ML-r²SCAN predicts that K2AlF5 (space group P21/c) has a widest phonon gap of 48 cm-1.
ML-r²SCAN gives Sc2Fe3Ge4 (space group Fmmm, #69) a widest phonon gap of 0 cm-1.
ML-r²SCAN predicts that TiTl2Hg3F8 (space group Ibam, #72) has a widest phonon gap of 83 cm-1.
ML-r²SCAN gives AlAsS3 (space group Pnma, #62) a widest phonon gap of 3 cm-1.
ML-r2SCAN+rVV10 gives Ag2ZnSnTe3S (space group Cm, #8) a widest phonon gap of 67 cm-1.
ML-r2SCAN+rVV10 predicts that MgIn2Te3S (space group P1, #1) has a widest phonon gap of 59 cm-1.
ML-r²SCAN gives Y3Be6SiP9O35 (space group P-1) a widest phonon gap of 121 cm-1.
ML-r2SCAN+rVV10 gives AsSnSN (space group Pca2_1, #29) a widest phonon gap of 344 cm-1.
ML-r²SCAN predicts that YRhSn (space group P4/nmm, #129) has a widest phonon gap of 2 cm-1.
ML-r2SCAN+rVV10 predicts that C7H10O5 (space group Pm, #6) has a widest phonon gap of 1261 cm-1.
ML-r²SCAN predicts that Ti21InB20 (space group Pm-3m, #221) has a widest phonon gap of 83 cm-1.
ML-r2SCAN+U predicts that CrZnF4 (space group C2/c, #15) has a widest phonon gap of 1 cm-1.
ML-r2SCAN+rVV10 predicts that Ba4AsSe3 (space group Pm-3m) has a widest phonon gap of 7 cm-1.
ML-r2SCAN+rVV10 gives Ba2Al2Cu2Se10S (space group P-3m1, #164) a widest phonon gap of 90 cm-1.
ML-r²SCAN gives PdFeRuAs (space group F-43m, #216) a widest phonon gap of 0 cm-1.
ML-r²SCAN predicts that LiGaS2 (space group I4_1/amd, #141) has a widest phonon gap of 0 cm-1.